# Predictions of a model fitted to DFT (not calculations)

ML-r2SCAN with HSE06 band edges run on V₂C/GaP (110) Schottky contact (remark: this method failed a lab check) finished: ΦBn = 1.11 eV
ML-r2SCAN+U+rVV10 run on ScGeMoO6 in P42nm, at 300 K finished: lattice thermal conductivity κl in the absence of isotopic disorder = 12.7 W/mK
ML-r2SCAN+rVV10 run on monoclinic Co₂Al₉ (001) on hexagonal MoS₂ (0001) (remark: this method failed a lab check) finished: interfacial work of separation = 0.84 J/m²
ML-PBEsol run on CuAuAl₂ in Pmm2, no. 25 finished: incompressibility = 129 GPa
ML-r2SCAN+rVV10 run on tetragonal Cu₂ZnGeSe₄ (001) on tetragonal Ba₂ZrO₄ (001) (remark: this method failed a lab check) finished: interfacial work of separation = 0.84 J/m²
ML-HSE06 run on Y₂CoTe₂Pd₂O₁₀ in I4̄, no. 82 finished: E_form = -1.67 eV per atom
ML-r2SCAN run on Ba2CaO3 in P-3m1, (0001) surface finished: γ_surf = 0.61 J/m²
ML-r2SCAN+rVV10 with HSE06 band edges run on trigonal MgBe₂N₂ (0001)/palmierite-type Ba₃V₂O₈ (011̄5) junction, lattice match 2 finished: VBO (film relative to the substrate) = 3.02 eV